Estimates, from a fitted model

# ML-estimated bandgap [electron volts]
Na6Si2S7 is 3.69
Y0.3In1.7O3 is 3.64
Mg2Bi2Se is 0.25
Sc0.75Fe0.25BO3 is 3.31
CaHo15TaS24 is 2.18
Rb2CdCl3.2Br0.8 is 4.63
Ba0.33Ca1.67ZnTeO6 is 4.24
Ga2HgO4 is 2.98
CsAg is 2.31
CeCdCuO3 is 2.28
Rb3Sc2Tl2In9Se19 is 1.83
NbZn2N2.8P0.2 is 2.28
Ba(AgTe)2 is 1.48
K2ZnSn2O6 is 3.55
BaSiB2S6 is 3.74
Ag3SBr0.95Cl0.05 is 1.09
RbH2(ClO3)3 is 7.87
AlAs0.5Sb0.5 is 1.69
Rb2SnBr5.1I0.9 is 2.18
Rb0.92Cs0.08CuZrS3 is 1.45
YNb3(BiO3)4 is 2.58
MnLi4As2 (R-3m, #166) is 1.31
Zr0.8Ti0.2SnS3 is 1.19
NaHoCdSe3 is 2.44
Tl0.5Rb0.5Br is 3.56
Ag0.1Pb0.9Se is 0.39
NaCeSe3 is 1.58
Pr2Mn0.5Fe0.5O4 is 1.99
Cr2Cu2O5S2Sr3 is 2.21
Cd3S2MoO10 is 3.92
Ga1.88Cu0.12S2.95 is 2.61
K2LuNaF6 is 9.89